TiCdY2O6 (010) in P2_1/c by an ML model of the study of adsorption in HSE06 (starting from r2SCAN's structures) => adsorption energy of H by HSE06 -0.44 eV
SnHfFe2 (110) in Fm-3m by ML-RPBE => adsorption energy of H by RPBE -0.85 eV
OsFe2Si (102) in P4/mmm by ML-RPBE => adsorption energy of H by RPBE -0.65 eV
Mg3Pd20In6 in Fm-3m, (111) surface by ML-RPBE => adsorption energy of H by RPBE -0.39 eV
HfV2 in Fd-3m, (311) surface by ML-RPBE => adsorption energy of OH by RPBE -2.26 eV
Ga2W3Si4 (001) in C2 by an ML model of the study of adsorption in HSE06+D4 (starting from r2SCAN's structures) => adsorption energy of O by HSE06+D4 -0.89 eV
Ca4MgS5 (11-20) in P3m1 by an ML model of the study of adsorption in HSE06 (starting from r2SCAN's structures) => adsorption energy of CO by HSE06 -0.41 eV
ClCu2 (011) in Cmcm by an ML model of the study of adsorption in HSE06 (starting from r2SCAN+rVV10's structures) => adsorption energy of CO by HSE06 -0.60 eV
Sn2In4Zn3As2O17 (001) in P-1 by an ML model of the study of adsorption in HSE06+D4 (starting from r2SCAN's structures) => adsorption energy of F by HSE06+D4 0.73 eV
Sr6Ti2N in P-3m1, (0001) surface by an ML model of the study of adsorption in HSE06+D4 (starting from r2SCAN's structures) => adsorption energy of H by HSE06+D4 -0.89 eV
MoTa3S8 (010) in Cm by an ML model of the study of adsorption in HSE06 (starting from r2SCAN's structures) => adsorption energy of O by HSE06 -0.25 eV
Al7Pt4La3 (312) in C2/m by ML-RPBE => adsorption energy of C by RPBE 2.23 eV
InNi2 (10-10) in P6_3/mmc by ML-DFT (r2SCAN) => adsorption energy of H2O by r2SCAN -0.38 eV
InSr2Si2 (201) in Cmmm by ML-RPBE => adsorption energy of N by RPBE -0.15 eV
IrRh6Fe (113) in P4/mmm by ML-RPBE => adsorption energy of H by RPBE -0.47 eV
CuNiTi (110) in I4mm by ML-DFT (r2SCAN) => adsorption energy of N by r2SCAN -1.34 eV